Rough figures, taken from calculations and perturbed at random.

Note that the approximate r2SCAN meta-GGA 3D migration barrier for Sn migration by the interstitial mechanism in InP (F-43m, zinc-blende, charge 0) is 1.31 eV.
We report the approximate HSE06 hybrid DFT migration barrier within the (0 0 1) plane for Cr migration by the interstitial mechanism in InGaAs2 (P-4m2, ordered zinc-blende, charge +1, unpaired electrons: 5) as about 0.15 eV.
With the approximate r2SCAN meta-GGA functional, the migration barrier height along [0 1 0] for diffusion of interstitial C in orthorhombic yttrium(III) fluoride (No. 62, q=+4) works out to 2.0 eV.
The 3D migration barrier for diffusion of interstitial Co in bixbyite diindium trioxide (No. 206, q=+3) (remark: At the highest saddle the closed shell isn't the lowest electronic state; If the spin changes on the way, to 2 unpaired electrons, the barrier in r2SCAN in the smaller cell could be as low as 1.27 eV; If the spin changes on the way, to 4 unpaired electrons, the barrier in r2SCAN could be as low as 1.04 eV; If the spin changes on the way, to 4 unpaired electrons, the barrier in HSE06 could be as low as 0.83 eV), according to approximate r2SCAN meta-GGA, is 1.6 eV.
The migration barrier height along [0 0 1] that approximate HSE06 hybrid DFT assigns to Al migration by the vacancy mechanism in HfO2 (Pca21, polar orthorhombic, on Hf's site, paired with a vacancy of Hf, charge -5) (remark: The guest and the vacancy have formal charges of one sign, so they may repel, and be kept together only by the definition) is about 2.28 eV.
Checked the approximate r2SCAN meta-GGA 3D migration barrier for diffusion of interstitial Na in zinc-blende boron monoarsenide (No. 216, q=+1) and got about 1.2 eV.
